Estimates, from a fitted model

# ML-estimated volume per atom [Å³]; ML-estimated Debye temperature [K]; ML-estimated heat of formation [eV/atom]; ML-estimated bulk modulus [GPa]; ML-estimated modulus of elasticity [GPa]
H2INCl: 19.4 150 -0.15 10.5 13.4
HMo2O13Rb3Si: 16.2 250 -1.85 27.6 34.7
Li2TeC2 (I4/mmm): 16.5 260 -0.23 30.6 44.9
CeSiSe4: 27 210 -1.29 42.7 52
KInTe3O8: 16.8 240 -1.43 33.3 49.9
SrCu3Os4O12: 10.7 440 -1.23 233 205
Cd2Sn2AsP3 (C2): 26 260 -0.18 61 74
Sr0.98Ba0.02AgP: 23 280 -0.81 59 93
Co4GeP4H12S22: 17.5 270 -0.39 24.5 32.9
CPd2Si2: 13.5 350 -0.24 155 151
Na2AlCuS3: 20 300 -1.21 39.4 45.0
KGa2Li3O5: 11.4 500 -2.21 75 109
Sc5Ir4Ge10: 17.1 290 -0.76 136 149
Ba2CCl2O3: 20 240 -2.66 40.2 42.8
Yb3InNi: 26 180 -0.42 45.4 57
Ni2Ge (dinickel germanide): 11.6 340 -0.31 178 135
Na2Hg7As4I6: 31 120 -0.36 23.2 26.2
C9H7O7: 10.3 260 -0.35 9.9 13.6
Ca2TiS4: 24 330 -1.95 47.8 57
As0.04Sb0.96 (R-3m): 30 210 -0.04 40.4 61
K3Na3Sb8P5O35: 13.6 410 -2.07 67 99
PbCl0.8I1.2 (Pnma): 33 110 -0.84 23.3 22.3
Ba5Sb3: 42 160 -1.16 29.5 38.4
Rb2NaAsO4: 17.4 280 -1.98 38.1 43.7